ML-r2SCAN gives Pb3Co on amorphous Al2O3 with 7 O/nm² between them (remark: a learned potential made the glass; this method failed a lab check) an effective work function of 4.86 eV.
ML-r2SCAN gives largely disordered TiZr on a HfO2 substrate (remark: a learned potential made the glass; this method failed a lab check) an effective work function of 3.58 eV.
ML-r2SCAN predicts that Ir3In on amorphous Al2O3 with 4.5 O/nm² between them (remark: a learned potential made the glass; this method failed a lab check) has an effective work function of 5.37 eV.
ML-r2SCAN predicts that PtCr on a ZrO2 substrate (remark: a learned potential made the glass; this method failed a lab check) has an effective work function of 4.44 eV.
ML-r2SCAN gives Mo3Sc on amorphous SiO2 (remark: a learned potential made the glass; this method failed a lab check) an effective work function of 3.54 eV.
ML-r2SCAN gives crystalline Ni3Tc on an Al2O3 substrate, with 2 interfacial O atoms per nm² (remark: a learned potential made the glass; this method failed a lab check) an effective work function of 5.04 eV.
ML-r2SCAN predicts that Pt3Ga on amorphous Al2O3 (remark: a learned potential made the glass; this method failed a lab check) has an effective work function of 5.01 eV.
ML-r2SCAN predicts that Ta3Ga on an Al2O3 substrate (remark: a learned potential made the glass; this method failed a lab check) has an effective work function of 3.98 eV.